Estimated by a model fitted to DFT

{"formula": "bixbyite yttrium sesquioxide", "sg": "Ia3̄", "case": "diffusion of Y-site Ni via Y vacancies, q = -2", "xc": "ML-predicted DFT-HSE06", "migration barrier [eV]": 2.57}